Estimated by a model fitted to DFT

Task: estimate the estimated r2SCAN+rVV10 result for Pm3̄m TmIn₃ (110)/Imma Ca₃GeO (121) (remark: this method failed a lab check: work of separation).
Answer: interface separation energy 1.45 J m⁻²

Task: estimate the estimated r2SCAN+rVV10 result for P4₁2₁2 TeO₂ (101)/P3₁21 GaAsO₄ (0001).
Answer: interface separation energy 1.33 J m⁻²

Q: What does estimated r2SCAN+rVV10 give for Fd3̄m NdPt₂ (110)/Fm3̄m PbTe (110) (remark: this method failed a lab check: work of separation)?
A: The interface separation energy is 1.51 J m⁻².

Task: estimate the estimated r2SCAN+rVV10 result for P6₃/mmc V₂AlC (0001)/Fm3̄m Ca (100).
Answer: interface separation energy 2.14 J m⁻²

Q: What does estimated r2SCAN+rVV10 give for Cmcm ScSi(001) on I-4 Ti3Ge(110)?
A: The interface separation energy is 2.44 J m⁻².

Task: estimate the estimated r2SCAN+rVV10 result for P4₂/mnm TaO₂ (101)/Pnma LaInO₃ (110) (remark: this method failed a lab check: work of separation).
Answer: interface separation energy 2.67 J m⁻²

Task: estimate the estimated r2SCAN+rVV10 result for P6̄m2 ZrTe (101̄1)/R3̄c Al₂O₃ (011̄2) (remark: this method failed a lab check: work of separation).
Answer: interface separation energy 1.24 J m⁻²

Task: estimate the estimated r2SCAN+rVV10 result for F4̄3m BN (110)/Fm3̄m SnF₃ (110).
Answer: interface separation energy 1 J m⁻²